Neural-network predictions

We ran ML-r²SCAN+rVV10 with HSE06 band edges on a ZnSnAs2(100)/CaNb2O6(100) junction and found that its valence offset (film less substrate) is 3.31 eV. We ran ML-r²SCAN+rVV10 with HSE06 band edges on a WO3(001)/CaTe(100) junction and found that its valence offset (film less substrate) is -2.52 eV. When Ima2 Ca2Al2O5(110) on Fd-3m C(110) is calculated with ML-r²SCAN+rVV10 with HSE06 band edges, the valence offset (film less substrate) is 0.11 eV. We ran ML-r²SCAN+rVV10 with HSE06 band edges on a cubic C(111)/IrF3(0001) junction and found that its valence offset (film less substrate) is -0.65 eV. When Pnma YCuS2(100) on R3m MoS2(0001) is calculated with ML-r²SCAN+rVV10 with HSE06 band edges, the valence offset (film less substrate) is -0.40 eV. We ran ML-r²SCAN+rVV10 with HSE06 band edges on I-42m Cu2CdSnTe4(101) on P63mc InN(10-10) and found that its valence offset (film less substrate) is 1.07 eV. When a BaSe3(101)/trigonal MgH2(0001) junction is calculated with ML-r²SCAN+rVV10 with HSE06 band edges, the valence offset (film less substrate) is 1.80 eV. When Pnma MoO3(100) on P4/nmm BaHI(001) is calculated with ML-r²SCAN+rVV10 with HSE06 band edges, the valence offset (film less substrate) is -2.64 eV. When a PbTe(100)/AlAs(110) junction is calculated with ML-r²SCAN+rVV10 with HSE06 band edges, the valence offset (film less substrate) is 0.26 eV. When a CsAuCl3(001)/Ge(111) junction is calculated with ML-r²SCAN+rVV10 with HSE06 band edges, the valence offset (film less substrate) is -0.60 eV. When I-42m Cu2ZnGeSe4(001) on Fm-3m SrO(100) is calculated with ML-r²SCAN+rVV10 with HSE06 band edges, the valence offset (film less substrate) is 1.45 eV. We ran ML-r²SCAN+rVV10 with HSE06 band edges on a CuBr(110)/SrMg2N2(10-11) junction and found that its valence offset (film less substrate) is -0.63 eV.